# Output of a DFT surrogate for materials that may not exist (not first-principles results)

TaNiRuPt in Pmmm | ML-r2SCAN meta-GGA | C13 206 GPa
Sc3Al2Sn10Au5 in P3m1 | ML-r2SCAN meta-GGA | DOS at the Fermi level 0.317 per eV per atom
Na2Li2BeCdH8 in Pbam | ML-r2SCAN shifted to the HSE06 gap | real part of the refractive index for E ∥ c at 589 nm 1.84
SrTeS3 in P2_1/c | ML-r2SCAN+rVV10 | Young's modulus (Y) 38.9 GPa
Y4PdO2N in I4/mmm | ML-r2SCAN meta-GGA | elastic anisotropy (universal index) 0.134
HfSc4Ti4Nb6Al12 in Amm2 | ML-r2SCAN meta-GGA | reflectance at 633 nm 57.1 %
La12Ti4Bi3H3Se16 in P-62m | ML-r2SCAN+rVV10 | energy of the lowest-lying plasmon 14.8 eV
CoAsTe in P2_13 | ML-r2SCAN+rVV10 | lateral contraction ratio ν 0.192